Compound	Space group	Functional	Remark	Result
In(101) on top of Pt(111)	-	ML-r2SCAN+rVV10	-	contact potential -1.9 eV
ScCu on Ga2AsP(001)	-	ML-r2SCAN with HSE06 band edges	this method failed a lab check	hole barrier 1.1 eV
Ta₂Pd₉Tl	P4/mmm	ML-r2SCAN	-	lowest plasma frequency 1.6 eV
Sr₇Ta₃O₂	P4/nbm	ML-r2SCAN+rVV10	-	reflectance (450 nm) 42 %